Estimates for ideal, clean interfaces

Pm3̄n W(100) grown on P4₂/n Nb₃Si(100) was studied in ML-predicted r2SCAN+rVV10, where its work of separation equals 5.82 J m-2.
Fd-3m PrPt2(100) on Pm-3m BaNbO3(100) was studied in ML-predicted r2SCAN+rVV10, where its work of separation equals 2.34 J m-2.
Within ML-predicted r2SCAN+rVV10, Pm3̄m NbIr₃(100) grown on P4/nmm SnO(001) (remark: this method failed a lab check: work of separation) is found to have a work of separation of 2.45 J m-2.
P6₃/mmc Ta₂AlC(0001) grown on Cmcm BaPd(010) was studied in ML-predicted r2SCAN+rVV10, where its work of separation equals 1.63 J m-2.
Pm3̄m CoAl(100) grown on Pm3̄m ScRh₃(100) was studied in ML-predicted r2SCAN+rVV10, where its work of separation equals 6.2 J m-2.
Within ML-predicted r2SCAN+rVV10, P3̄m1 SiTe₂(011̄1) grown on I4/mmm BaO₂(001) (remark: this method failed a lab check: work of separation) is found to have a work of separation of 0.28 J m-2.
Within ML-predicted r2SCAN+rVV10, Fm3̄m LaTe(100) grown on P3̄m1 CaCd₂As₂(0001) (remark: this method failed a lab check: work of separation) is found to have a work of separation of 0.75 J m-2.
Within ML-predicted r2SCAN+rVV10, Fm3̄m LaN(100) grown on I4/m Ba₂CaWO₆(110) is found to have a work of separation of 1.31 J m-2.
Within ML-predicted r2SCAN+rVV10, Pnma PtGe(001) grown on Fm3̄m Rh(100) is found to have a work of separation of 3.65 J m-2.
C2/m Pt3Si(11-1) on P63/mmc Zn(0001) was studied in ML-predicted r2SCAN+rVV10, where its work of separation equals 2.48 J m-2.
Within ML-predicted r2SCAN+rVV10, Fm3̄m CoSi₂(111) grown on R3̄m RbNdSe₂(101̄4) (remark: this method failed a lab check: work of separation) is found to have a work of separation of 0.74 J m-2.
Im3̄m Mo(111) grown on P6₃mc Ru₇B₃(0001) was studied in ML-predicted r2SCAN+rVV10, where its work of separation equals 5.64 J m-2.
Fd-3m YIr2(110) on Pm-3m ZrIr3(100) was studied in ML-predicted r2SCAN+rVV10, where its work of separation equals 4.55 J m-2.
Within ML-predicted r2SCAN+rVV10, Pm3̄m PrHg(110) grown on P4/mbm Nb₃Si₂(100) is found to have a work of separation of 2.54 J m-2.
Within ML-predicted r2SCAN+rVV10, P-3m1 Sc2C(0001) on R-3m TlBiS2(10-14) (remark: this method failed a lab check: work of separation) is found to have a work of separation of 3 J m-2.
Within ML-predicted r2SCAN+rVV10, P2₁3 PtAl(100) grown on P4/mmm K₂PdCl₄(001) (remark: this method failed a lab check: work of separation) is found to have a work of separation of 0.91 J m-2.
Within ML-predicted r2SCAN+rVV10, R32 Ni₃S₂(101̄1) grown on Pm3̄m ScAl₃(111) is found to have a work of separation of 2.08 J m-2.
F4̄3m CdTe(110) grown on Fm3̄m K₂S(111) was studied in ML-predicted r2SCAN+rVV10, where its work of separation equals 0.22 J m-2.
Within ML-predicted r2SCAN+rVV10, Pm3̄m VRh₃(100) grown on Fd3̄m LuRh₂(100) is found to have a work of separation of 4.89 J m-2.
P4₂/mnm Ti₂N(110) grown on P6₃mc CdBr₂(0001) was studied in ML-predicted r2SCAN+rVV10 (remark: this method failed a lab check: work of separation), where its work of separation equals 1.48 J m-2.
Within ML-predicted r2SCAN+rVV10, I4/mcm Fe₂B(101) grown on I4/mmm HfH₂(112) is found to have a work of separation of 3.69 J m-2.
Pnnm OsAs₂(010) grown on P6₃/mmc LiO(112̄0) was studied in ML-predicted r2SCAN+rVV10, where its work of separation equals 0.87 J m-2.
R3̄m CuAlO₂(011̄2) grown on I4/mmm Ba₂ZrO₄(001) was studied in ML-predicted r2SCAN+rVV10, where its work of separation equals 0.98 J m-2.
Pm-3m YZn(100) on I41/amd WB(001) was studied in ML-predicted r2SCAN+rVV10, where its work of separation equals 3.63 J m-2.
Within ML-predicted r2SCAN+rVV10, Fm3̄m Ir(111) grown on F4̄3m CdTe(111)B (remark: this method failed a lab check: work of separation) is found to have a work of separation of 1.84 J m-2.
Im-3m Nb(111) on I4/mcm Mo2B(001) was studied in ML-predicted r2SCAN+rVV10, where its work of separation equals 4.75 J m-2.
Within ML-predicted r2SCAN+rVV10, P63/mmc Hf2S(10-10) on P63/mmc WSe2(0001) (remark: this method failed a lab check: work of separation) is found to have a work of separation of 0.31 J m-2.
Fm3̄m Pt(111) grown on Pn3̄m Ag₂O(110) was studied in ML-predicted r2SCAN+rVV10 (remark: this method failed a lab check: work of separation), where its work of separation equals 2.15 J m-2.
RuAl(110) on V2C(111) (ζ-Fe2N structure) was studied in ML-predicted r2SCAN+rVV10 (remark: this method has passed no lab check, and failed one on pairs that react), where its work of separation equals 3.94 J m-2.
Within ML-predicted r2SCAN+rVV10, Immm K2PtS2(011) on Fd-3m C(100) is found to have a work of separation of 0.76 J m-2.
R3̄c Zr₃O(112̄3) grown on P4̄m2 InGaAs₂(100) [zincblende (110)] was studied in ML-predicted r2SCAN+rVV10 (remark: this method failed a lab check: work of separation), where its work of separation equals 2.42 J m-2.
Within ML-predicted r2SCAN+rVV10, C2/m Nb₂Se(001) grown on Fm3̄m TbN(100) (remark: this method failed a lab check: work of separation) is found to have a work of separation of 1.48 J m-2.